| crystal | symmetry | case | functional | result |
|---|---|---|---|---|
| monoclinic LaEuO4 | No. 14 | T/K = 300 | ML-r²SCAN+U | κ_lat without phonon-isotope scattering 3.9 W m-1 K-1 |
| hexagonal Gd3WO6(LaO3) | No. 173 | T/K = 300 | ML-r²SCAN | κ_lat without phonon-isotope scattering 2.51 W m-1 K-1 |
| La2TaBe4AuO6F8 | R-3c | at 300 K | ML-r²SCAN | κ_lat without phonon-isotope scattering 1.58 W m-1 K-1 |
| cubic ordered Sr0.25Ba0.75F2 | No. 221 | T/K = 300 | ML-r²SCAN | κ_lat without phonon-isotope scattering 5.0 W m-1 K-1 |
| Y2Ag3BiSe6 | C2/m | temperature: 300 | ML-r²SCAN+rVV10 | isotopically pure average lattice thermal conductivity at 300 K (r2SCAN, BTE) 0.63 W m-1 K-1 |
| trigonal Mg2HgP2 | No. 156 | - | ML-r²SCAN+rVV10 | isotopically pure average lattice thermal conductivity at 300 K (r2SCAN, BTE) 1.48 W m-1 K-1 |
| CaCr4(PO4)4 | P1 | - | ML-r²SCAN | isotopically pure average lattice thermal conductivity at 300 K (r2SCAN, BTE) 2.34 W m-1 K-1 |
| Sr4AsNSe | I4mm | at 300 K | ML-r²SCAN | κ_lat without phonon-isotope scattering 1.27 W m-1 K-1 |